Formula & Theory & Remark & Electron barrier height [eV] \\
\hline
Sn(101)/1L h-BN contact & ML-r²SCAN+rVV10 with HSE06 band edges & this method failed a lab check & 2.82 \\
TiC(100)/1L GeSe contact & ML-r²SCAN+rVV10 with HSE06 band edges & this method failed a lab check & 1.25 \\
Ni(100)/1L arsenene contact & ML-r²SCAN+rVV10 with HSE06 band edges & this method failed a lab check & 0.92 \\
Sn(100)/1L BiOCl contact & ML-r²SCAN+rVV10 with HSE06 band edges & this method failed a lab check & -0.23 \\
Pd(111)/1L SnSe2 contact & ML-r²SCAN+rVV10 with HSE06 band edges & this method failed a lab check & 0.15 \\
Sb(01-12)/1L GeS contact & ML-r²SCAN+rVV10 with HSE06 band edges & this method failed a lab check & 1.14 \\
Tl(10-10)/1L PbI2 contact & ML-r²SCAN+rVV10 with HSE06 band edges & this method failed a lab check & -0.39 \\
CuZn(110)/1L ZrSe3 contact & ML-r²SCAN+rVV10 with HSE06 band edges & this method failed a lab check & 0.27 \\
WSi2(110)/1L ZrNCl contact & ML-r²SCAN+rVV10 with HSE06 band edges & this method failed a lab check & 0.14 \\
Pt(100)/1L PdSe2 contact & ML-r²SCAN+rVV10 with HSE06 band edges & this method failed a lab check & 0.96 \\
PtTe/1L GaS contact & ML-r²SCAN+rVV10 with HSE06 band edges & this method failed a lab check & 1.18 \\
Ca2N/1L PtS2 contact & ML-r²SCAN+rVV10 with HSE06 band edges & this method failed a lab check & 0.90 \\
W(110)/1L MoSe2 contact & ML-r²SCAN+rVV10 with HSE06 band edges & this method failed a lab check & 0.80 \\
TiN(110)/1L WSSe (Se side down) contact & ML-r²SCAN+rVV10 with HSE06 band edges & this method failed a lab check & 0.47 \\
monolayer MoSi2N4 on Sc(10-10) & ML-r²SCAN+rVV10 with HSE06 band edges & this method failed a lab check & -0.13 \\
monolayer BiOCl on Cu(111) & ML-r²SCAN+rVV10 with HSE06 band edges & this method failed a lab check & -0.25 \\
TiS2/1L HfSe2 contact & ML-r²SCAN+rVV10 with HSE06 band edges & this method failed a lab check & 1.03 \\
monolayer BiOBr on NbC(100) & ML-r²SCAN+rVV10 with HSE06 band edges & this method failed a lab check & -0.55 \\
Sn(100)/1L SnO contact & ML-r²SCAN+rVV10 with HSE06 band edges & this method failed a lab check & 1.79 \\
monolayer WSSe (Se side down) on TiTe2 & ML-r²SCAN+rVV10 with HSE06 band edges & this method failed a lab check & 1.63 \\
W(111)/1L WSe2 contact & ML-r²SCAN+rVV10 with HSE06 band edges & this method failed a lab check & 0.70 \\
monolayer h-BN on Hf(0001) & ML-r²SCAN+rVV10 with HSE06 band edges & this method failed a lab check & 2.02 \\
Pd(111)/1L h-BN contact & ML-r²SCAN+rVV10 with HSE06 band edges & this method failed a lab check & 3.26 \\
Zr(0001)/1L PdSe2 contact & ML-r²SCAN+rVV10 with HSE06 band edges & this method failed a lab check & 1.20 \\
HfSiS/1L PtSe2 contact & ML-r²SCAN+rVV10 with HSE06 band edges & this method failed a lab check & 0.76 \\
RuO2(110)/1L BiOBr contact & ML-r²SCAN+rVV10 with HSE06 band edges & this method failed a lab check & 0.31 \\
Rh(111)/1L ZrSe2 contact & ML-r²SCAN+rVV10 with HSE06 band edges & this method failed a lab check & 0.41 \\
monolayer Bi2Te3 on In(001) & ML-r²SCAN+rVV10 with HSE06 band edges & this method failed a lab check & -0.75 \\
NbSe2/1L MoSSe (S side down) contact & ML-r²SCAN+rVV10 with HSE06 band edges & this method failed a lab check & 1.18 \\
NbC(100)/1L ZrS2 contact & ML-r²SCAN+rVV10 with HSE06 band edges & this method failed a lab check & 0.31 \\
Pt3Sn(111)/1L PtTe2 contact & ML-r²SCAN+rVV10 with HSE06 band edges & this method failed a lab check & 0.86 \\